Neural-network predictions for possibly hypothetical materials (not simulated directly).

Hf₂SnSb₂ (P4/mbm, no. 127) by ML-r2SCAN meta-GGA -> ε″ (interband, 3 eV) 18.5
SiPtBi (I4₁md, no. 109) by ML-r²SCAN+rVV10 -> energy of the lowest plasmon mode 16.7 eV
Pt₁₂AuBi₃ (P4/mmm, no. 123) by ML-r2SCAN meta-GGA -> ε″ (interband, 1.5 eV) 41.7
Ca₆VGe₁₂Pd₁₀Au₅ (P4̄m2, no. 115) by ML-r2SCAN meta-GGA -> elastic stiffness C12 73 GPa